Rough figures, taken from calculations and perturbed at random

When C on O's site next to Ta on Zr's site in m-ZrO2 is calculated with approximate HSE06 (remark: the host may rearrange around C_O–Ta_Zr(+7); C_O–Ta_Zr(+7) may not be converged), the transition level above valence band (+7/+5) is 2.55 eV.